Neural-network predictions.

When amorphous Co94Si6 oxide is calculated with ML-r2SCAN (remark: a learned potential made the glass), the static dielectric constant is 12.9.
We ran ML-r2SCAN on amorphous Hf60Y21Ti19 oxide (remark: a learned potential made the glass) and found that its static dielectric constant is 20.8.
We ran ML-r2SCAN on amorphous Zr52Al26Si22 oxynitride with 29% N (remark: a learned potential made the glass) and found that its static dielectric constant is 17.1.
When amorphous Y63H25S12 at 2.196 g/cm³ is calculated with ML-r2SCAN (remark: a learned potential made the glass), the static dielectric constant is 15.5.
When amorphous 69.1SnO₂-13Ga₂O₃-10.5In₂O₃-7.4HfO₂ (mol%) is calculated with ML-r2SCAN (remark: a learned potential made the glass), the static dielectric constant is 14.6.
When amorphous 80ZnO-17.4SnO₂-2.6Ga₂O₃ (mol%) is calculated with ML-r2SCAN (remark: a learned potential made the glass), the static dielectric constant is 13.4.
When amorphous Si70Ge17Al13 oxynitride with 63% N is calculated with ML-r2SCAN (remark: a learned potential made the glass), the static dielectric constant is 7.9.
When amorphous 87.6SiO₂-9.6Al₂O₃-2.8P₂O₅ (mol%) is calculated with ML-r2SCAN (remark: a learned potential made the glass), the static dielectric constant is 4.15.
We ran ML-r2SCAN on a-Zr₈₃H₁₇ (ρ = 2.196 g/cm³) (remark: a learned potential made the glass) and found that its static dielectric constant is 16.6.
We ran ML-r2SCAN on amorphous Al39Hf33Zr28 oxynitride with 45% N (remark: a learned potential made the glass) and found that its static dielectric constant is 19.8.
We ran ML-r2SCAN on a-Si₀.₉₃Mg₀.₀₇O₀.₅₉₄N₀.₈₉₁ (remark: a learned potential made the glass) and found that its static dielectric constant is 7.19.
When amorphous 47.6SiO₂-22Al₂O₃-30.5SrO (mol%) is calculated with ML-r2SCAN (remark: a learned potential made the glass), the static dielectric constant is 7.6.
We ran ML-r2SCAN on amorphous 74.2ZrO₂-15.1Nb₂O₅-10.7Bi₂O₃ (mol%) (remark: a learned potential made the glass) and found that its static dielectric constant is 24.8.
We ran ML-r2SCAN on amorphous Ta34Ga33Zn33 oxide (remark: a learned potential made the glass) and found that its static dielectric constant is 14.3.
When amorphous Ti75Zr14Te11 oxide is calculated with ML-r2SCAN (remark: a learned potential made the glass), the static dielectric constant is 28.5.
When amorphous 77.9TeO₂-16.8SiO₂-5.3Al₂O₃ (mol%) is calculated with ML-r2SCAN (remark: a learned potential made the glass), the static dielectric constant is 15.8.
When a-Si₀.₃₆Mg₀.₂₇Al₀.₂Sr₀.₁₇O₀.₆₇N₀.₅₂₇ is calculated with ML-r2SCAN (remark: a learned potential made the glass), the static dielectric constant is 10.0.
When amorphous Hf83Al11Zr6 oxide is calculated with ML-r2SCAN (remark: a learned potential made the glass), the static dielectric constant is 18.5.
We ran ML-r2SCAN on amorphous 48.5Al₂O₃-33.8SiO₂-12.3BaO-5.4Sc₂O₃ (mol%) (remark: a learned potential made the glass) and found that its static dielectric constant is 8.3.
When amorphous 39.9Bi₂O₃-51.7CaO-8.4ZrO₂ (mol%) is calculated with ML-r2SCAN (remark: a learned potential made the glass), the static dielectric constant is 19.1.
When a-Si₀.₆₆Al₀.₁₇B₀.₁₇O₁.₃₃₁N₀.₃₃₃ is calculated with ML-r2SCAN (remark: a learned potential made the glass), the static dielectric constant is 4.94.
When amorphous 54Y₂O₃-37Ta₂O₅-9Al₂O₃ (mol%) is calculated with ML-r2SCAN (remark: a learned potential made the glass), the static dielectric constant is 18.6.
We ran ML-r2SCAN on amorphous In52Sn29Si10Zn9 oxide (remark: a learned potential made the glass) and found that its static dielectric constant is 14.4.
When amorphous Zr61Hf29Y10 oxide is calculated with ML-r2SCAN (remark: a learned potential made the glass), the static dielectric constant is 22.2.